{"formula": "Sr3Li4As4", "sg": "Immm", "case": "(123) slab", "xc": "ML-r2SCAN+rVV10", "surface formation energy [J m⁻²]": 0.84}
{"formula": "GaBaFrSe3", "sg": "Cmcm", "case": "(131) slab", "xc": "ML-r²SCAN", "surface formation energy [J m⁻²]": 0.26}